Estimated by a model fitted to DFT

Task: estimate the ML-predicted hybrid DFT (HSE06) result for carbon incorporated on the oxygen sublattice paired with copper incorporated on the hafnium sublattice in o-hafnium(IV) oxide (Pca2_1) (remark: shallow levels aren't counted).
Answer: (+5/+4) thermodynamic transition level below the conduction band edge 4.86 eV

Q: What does ML-DFT (r2SCAN) give for diffusion of interstitial beryllium in cubic gallium monoarsenide (GaAs) (F-43m) (zinc-blende, neutral)?
A: The migration barrier is 0.84 eV.

Task: estimate the ML-predicted hybrid DFT (HSE06) result for bromine incorporated on the oxygen sublattice paired with sodium in an interstitial position in rutile titanium(IV) oxide (P4_2/mnm).
Answer: complex binding energy (positive means attraction) for E_F at midgap -0.01 eV

Task: estimate the surrogate hybrid DFT (HSE06) result for cobalt in an interstitial position paired with interstitial gallium in beta-gallium sesquioxide (C2/m) (remark: shallow levels aren't counted).
Answer: (+2/0) thermodynamic transition level above the valence band edge 4.06 eV

Q: What does estimated hybrid DFT (HSE06) give for vanadium incorporated on the silicon sublattice paired with vanadium incorporated on the silicon sublattice in 4H-carborundum?
A: The complex binding energy (positive means attraction) for neutral defects is 0.48 eV.

Q: What does ML-predicted hybrid DFT (HSE06) give for titanium incorporated on the hafnium sublattice paired with vanadium in an interstitial position in hafnon (hafnium(IV) silicate) (remark: shallow levels aren't counted)?
A: The (-2/-3) thermodynamic transition level above the valence band edge is 6.9 eV.

Q: What does surrogate DFT (r2SCAN) give for diffusion of interstitial iron in hexagonal beryllium monoxide (BeO) (P6_3mc) (wurtzite, +1 charge state)?
A: The migration barrier is 0.85 eV.

Q: What does surrogate hybrid DFT (HSE06) give for B on Al's site next to Sc on Al's site in θ-Al2O3 (C2/m)?
A: The complex binding energy (positive means attraction) for (B_Al–Sc_Al)⁰ formed from B_Al⁰ + Sc_Al⁰ is 0.19 eV.

Task: estimate the ML-predicted hybrid DFT (HSE06) result for carbon incorporated on the silicon sublattice paired with cadmium incorporated on the silicon sublattice in alpha-quartz silicon(IV) oxide.
Answer: complex binding energy (positive means attraction) for (C_Si–Cd_Si)⁻¹ formed from C_Si⁰ + Cd_Si⁻¹ 1.24 eV

Q: What does ML-hybrid DFT (HSE06) give for Ag on Zr's site next to Ba on Zr's site in HfZrO4 (Pc) (an ordered alloy)?
A: The complex binding energy (positive means attraction) for (Ag_Zr–Ba_Zr)⁰ formed from Ag_Zr⁰ + Ba_Zr⁰ is 1.19 eV.

Q: What does estimated hybrid DFT (HSE06) give for tin incorporated on the titanium sublattice paired with beryllium in an interstitial position in tetragonal strontium titanium trioxide?
A: The complex binding energy (positive means attraction) for (Sn_Ti–Be_i)⁺² formed from Sn_Ti⁰ + Be_i⁺² is -0.09 eV.

Q: What does ML-predicted DFT (r2SCAN) give for the rhenium–vacancy pair moving on the cadmium sublattice in cubic cadmium(II) telluride (CdTe) (F-43m) (zinc-blende, -1 charge state)?
A: The migration barrier is 1.67 eV.